Surrogate-model predictions for real and hypothetical materials.

When the (010) surface plane of W₃TaB₄ (space group Pm) is calculated with ML-DFT (PBEsol), the E_surf is 3.11 J m⁻².